Surrogate-model predictions

{"compound": "NiSb2(010) on top of ZnSiN2(010)", "method": "surrogate r2SCAN+rVV10", "remark": "this method failed a lab check: work of separation", "separation work [J/m²]": 1.17}
{"compound": "YPt3(110) on top of CsBr(110)", "method": "surrogate r2SCAN+rVV10", "remark": "this method failed a lab check: work of separation", "separation work [J/m²]": 0.96}
{"compound": "YMg(100) on top of SrO(100)", "method": "surrogate r2SCAN+rVV10", "remark": "this method failed a lab check: work of separation", "separation work [J/m²]": 1.65}
{"compound": "NiSi(011) on top of NbP(001)", "method": "surrogate r2SCAN+rVV10", "separation work [J/m²]": 4.03}
{"compound": "LaPd3(100) on top of Ir(110)", "method": "surrogate r2SCAN+rVV10", "separation work [J/m²]": 4.11}
{"compound": "SrAg5(0001) on top of NbIr(101)", "method": "surrogate r2SCAN+rVV10", "separation work [J/m²]": 2.74}
{"compound": "CrN(100) on top of BaCu2S2(001)", "method": "surrogate r2SCAN+rVV10", "separation work [J/m²]": 1.32}
{"compound": "CuPd(110) coating on VB(101)", "method": "surrogate r2SCAN+rVV10", "remark": "this method has passed no lab check, and failed one on pairs that react", "ideal work of separation (W_sep) [J/m²]": 3.79}